## Ba$_3$RhC$_4$ (space group C2/m)
ML-DFT (r2SCAN) results
ΔH$_f$: -0.20 eV atom⁻¹

## SrGeO$_3$/SrTiO$_3$ heterojunction (substrate: KTaO$_3$(001))
an ML model of a dielectric-dependent hybrid with spin–orbit coupling results
remark: this method failed a lab check
band offset CBM(SrTiO$_3$) − CBM(SrGeO$_3$): 1.41 eV

## crystalline Nb$_3$Lu on top of amorphous ZrO$_2$, interfacial oxygen 2 nm⁻²
ML-DFT (r2SCAN) results
remark: a learned potential made the glass; this method failed a lab check
eWF: 3.55 eV

## Ta$_5$Sn$_3$ (space group I4/mcm)
ML-DFT-PBEsol results
modulus of rigidity: 74 GPa

## Sr$_2$Pd(PO$_4$)$_2$(20$\bar{1}$) surface (space group C2/m), from the bulk band edges
ML-DFT (r2SCAN) results
ionization energy: 4.81 eV

## Mg$_2$GeO$_4$(110) [Fd$\bar{3}$m] contacted by ZrTe$_3$(001) [P2$_1$/m]
ML-r2SCAN+rVV10 with HSE06 band edges results
remark: this method failed a lab check
n-type barrier height: 1.79 eV

## BaSc2Ge3O10 (space group P21/m)
ML-DFT (r2SCAN) results
static relative permittivity: 11.4

## MnGa(001) [P4/mmm] on Ca$_2$Ge(001) [Pnma]
ML-r2SCAN+rVV10 results
remark: this method failed a lab check
work of separation W$_{sep}$: 1.79 J/m^2

## KLiAgSbS4 (space group P31)
ML-hybrid DFT (HSE06) results
estimated bandgap: 2.49 eV

## MgHf$_4$N$_5$ (space group C2/m), neutral missing nitrogen atom, in the nitrogen-rich limit
ML-DFT (r2SCAN) results
formation energy: 3.99 eV

## FeAl$_3$Ge$_2$ (space group P31m)
ML-hybrid DFT (HSE06) results
estimated bandgap: 0.00 eV

## CoLu on top of amorphous HfO$_2$
ML-DFT (r2SCAN) results
remark: a learned potential made the glass; this method failed a lab check
eWF: 3.38 eV

## MoNiP(112) surface (space group Pnma)
ML-DFT (r2SCAN) results
workfunction: 4.63 eV

## Sr2NiTeO6 (space group I4/m), (100) surface
ML-DFT (r2SCAN) results
E$_{ads}$ of CO (r2SCAN): -0.83 eV

## cubic VZnRu2 (space group Fm-3m)
ML-DFT (r2SCAN) results
intraband plasma frequency: 4.92 eV

## Co(0001) on B2O3(01−11) (trigonal boria structure)
ML-r2SCAN+rVV10 with HSE06 band edges results
n-type barrier height: 3.38 eV

## CaHg$_2$O$_2$ (space group P2$_1$), T = 300 K
ML-DFT (r2SCAN) results
κ$_L$ (isotopically pure): 2.07 W/mK

## amorphous SiScAlTiO$_x$N$_y$ (Si:Sc:Al:Ti = 52:27:18:3, O:N = 60:40)
an ML model of a learned potential results
mass density ρ$_m$: 3.07 g/cm3

## amorphous CH (atomic ratio C:H = 60:40, ρ = 1.526 g/cm³)
ML-r2SCAN+rVV10 results
remark: a learned potential made the glass
Young's modulus (Y): 63 GPa

## PbOs2O6 (space group P-31m)
ML-DFT (r2SCAN) results
electronic contribution to the dielectric constant: 11.3

## zirconium tungstate (ZrW$_2$O$_8$) (space group P2$_1$3), gallium atom occupying a zirconium lattice site
an ML model of the study of a defect (r2SCAN, against HSE06's band edges) results
remark: further charges may be stable
ΔH$_f$ of the defect at E$_F$ = E$_{VBM}$ + E$_g$/2 in its most favorable growth limit: 1.06 eV

## interface between amorphous Mg$_{0.7}$Er$_{0.3}$O$_{1.15}$ and 4H-SiC
ML-r2SCAN with hybrid band edges results
remark: a learned potential made the glass; this method failed a lab check; 4f levels left out
electron tunneling barrier: -0.09 eV

## Rb$_2$Cd$_2$O$_3$ (space group P2$_1$/c)
ML-DFT (r2SCAN) results
conduction-band effective mass: 0.265 m_0

## HgSnBi2 (space group Pmmn), (001) surface
ML-DFT (r2SCAN) results
workfunction: 4.14 eV